Surrogate-model predictions

With ML-HSE, we obtain for P on Al's site next to a vacancy of O in alpha-Al2O3 (R-3c) an E_bind (energy released on pairing) for (P(Al)–V(O)) (q = -3) formed from P(Al) (q = -3) + V(O) (q = 0) of 2.64 eV. Calculations on K interstitial migration in Ge (charge state +1) with ML-r²SCAN yield a migration barrier of 1.29 eV. Calculations on the Cd(Zr)-Ti(Zr) complex in monoclinic ZrO2 (P2_1/c, monoclinic) with ML-estimated HSE yield an E_bind (energy released on pairing) for (Cd(Zr)–Ti(Zr)) (q = 0) formed from Cd(Zr) (q = 0) + Ti(Zr) (q = 0) of 0.35 eV. With ML-predicted HSE, we obtain for the As(N)-Zr(Al) complex in AlN (remark: shallow levels aren't counted) a (2+/3+) level relative to the valence band maximum of 0.32 eV. Calculations on diffusion of C-site Cl via C vacancies in cubic SiC (F-43m, cubic) (3C, charge state +1) with surrogate HSE yield a migration barrier of 4.24 eV. Calculations on F on O's site next to interstitial Co in HfO2 (Pca21) with estimated HSE yield an E_bind (energy released on pairing) for (F(O)–Co(i)) (q = 0) formed from F(O) (q = +1) + Co(i) (q = -1) of 0.49 eV. Calculations on C on O's site next to Sn on Al's site in rhombohedral LaAlO3 (R-3c) with surrogate HSE yield an E_bind (energy released on pairing) for (C(O)–Sn(Al)) (q = +7) formed from C(O) (q = +6) + Sn(Al) (q = +1) of -1.4 eV. Calculations on the Cl(N)-Be(i) complex in GaN with estimated HSE yield an E_bind (energy released on pairing) for (Cl(N)–Be(i)) (q = +4) formed from Cl(N) (q = +2) + Be(i) (q = +2) of -1.74 eV. Calculations on the Co(i)-Cr(i) complex in Si with ML-estimated HSE (remark: shallow levels aren't counted) yield a (+/2+) level relative to the valence band maximum of 0.43 eV. Calculations on Ag on Y's site next to interstitial F in cubic Y2O3 (Ia-3) with ML-estimated HSE yield an E_bind (energy released on pairing) for neutral defects of 1.08 eV. With estimated HSE, we obtain for the K(Ge)-K(i) complex in rutile GeO2 (P4_2/mnm, tetragonal) (remark: shallow levels aren't counted) a (2−/−) level relative to the valence band maximum of 1.49 eV. With ML-estimated r²SCAN, we obtain for Ga migration by the interstitial mechanism in In2O3 (Ia-3) (bixbyite, charge +1) a migration barrier of 1.18 eV. With estimated HSE, we obtain for Cd on Si's site next to interstitial Li in α-quartz SiO2 (P3221) an E_bind (energy released on pairing) for (Cd(Si)–Li(i)) (q = +1) formed from Cd(Si) (q = 0) + Li(i) (q = +1) of 0.75 eV. With ML-estimated HSE, we obtain for Sr on Ga's site next to interstitial Mn in zinc-blende GaP (F-43m) (remark: shallow levels aren't counted) an acceptor ionization energy (−/0) of 1.76 eV. Calculations on the Ge(Si)-Li(i) complex in β-Si3N4 with estimated HSE yield an E_bind (energy released on pairing) for neutral defects of 0.77 eV. Calculations on the Ag(Zr)-Ba(Zr) complex in monoclinic ordered Hf0.5Zr0.5O2 (Pc, monoclinic) (chemically ordered alloy) with estimated HSE (remark: shallow levels aren't counted) yield a (5−/4−) level's depth below the conduction band minimum of 3.27 eV.